Surrogate-model predictions for possibly hypothetical materials (not simulated directly).

a-SiO$_{2}$ with a Zr$_{3}$Hf metal gate
functional: ML-r2SCAN
remark: a learned potential made the glass; this method failed a lab check
effective work function: 3.68 eV